Estimated by a model fitted to DFT

Calculations on Pm-3m RuAl(110) on P42/nmc ZrO2(100) with ML-r2SCAN+rVV10 (remark: this method failed a lab check: work of separation) yield an ideal work of separation (W_sep) of 1.6 J/m².